| Crystal | Symmetry | Functional | ΔHf [eV per atom] |
|---|---|---|---|
| Gd₃CuSiS₇ | No. 173 | ML-r2SCAN+rVV10 | -1.81 |
| Au2RhSiSe5 | P-1 | ML-r2SCAN+rVV10 | -0.28 |